Neural-network predictions for materials that may not exist (not calculations):

compound & symmetry & system & functional & remark & result \\
\hline
monoclinic Al4Ca11P4Sb8 & C2/m, monoclinic & (1 0 0) surface plane & ML-r2SCAN+rVV10 & - & ionization potential 3.6 eV \\
La3SNSe2 & Pm & - & ML-hybrid DFT (HSE06) & - & optical dielectric constant 6.3 \\
cubic Cu3PS2Se2 & Pa-3, cubic & at a temperature of 300 K & ML-r2SCAN+rVV10 & - & isotopically pure κ_ph 1.5 W/m-K \\
melt-quenched amorphous Ta21.8Sr11.8O66.4 & - & - & ML-r2SCAN with HSE06's shift & a learned potential made the glass; this method failed a lab check & predicted Tauc gap 5.0 eV \\
amorphous C97Si3 at 3.284 g/cm³ & - & - & ML-r2SCAN+rVV10 & a learned potential made the glass & modulus of elasticity in tension 703 GPa \\
SrMg2Bi2(0001) (P-3m1)/ZnO(11-20) (P6_3mc) interface & - & - & ML-r2SCAN+rVV10 & this method failed a lab check & interfacial work of separation 1.4 J/m^2 \\
Si(001) contacted by Nb3Sn & - & - & ML-DFT (r2SCAN) & - & interface energy 0.5 J/m^2 \\
P63/mmc Re(0001) on Fd-3m MgSc2S4(100) & - & - & ML-r2SCAN+rVV10 with HSE06 band edges & this method failed a lab check & Schottky barrier height for electrons 0.3 eV \\